Task: estimate the ML-r2SCAN+rVV10 result for the R-3c Ni3C(01-12)/P-3m1 La2O2S(0001) interface (remark: this method failed a lab check).
Answer: work of separation (WoS) 1.83 J/m^2